Estimates, from a fitted model

# ML-estimated heat of formation [eV/atom]; ML-estimated volume per atom V₀ [Å³ per atom]; ML-estimated bulk modulus [GPa]; ML-estimated Vickers hardness [GPa]
NdO2: -3.24, 13.93, 156, 6.9
Ge0.83Si0.17O2: -2.16, 12.78, 59, 9.0
MgO2: -2.08, 9.47, 151, 8.6
Li2KAsSe4 (Pmn21, orthorhombic): -0.86, 25.6, 21.9, 1.30
YGe2: -0.66, 20.6, 76, 3.20
PdAl6: -0.33, 16.53, 100, 4.80
Yb6Eu3GaAgO14: -3.26, 13.73, 143, 8.2
NiFe2Te2O10: -1.37, 10.81, 178, 8.8
RbC3: 0.12, 21.4, 23.9, 2.35
YV3: 0.03, 17.70, 99, 3.41
Cr4Sb2O9: -2.04, 11.87, 123, 10.2
NaSmC2O6 (C2/c, monoclinic): -2.37, 11.80, 75, 3.37
Zr0.95V0.05C0.964: -1.04, 13.12, 222, 26.8
Nb2Si3: -0.59, 14.86, 188, 12.8
Cu2Sr3: -0.07, 34.3, 21.3, 1.17
FeNbLuBr3O4: -2.27, 20.4, 40.1, 3.38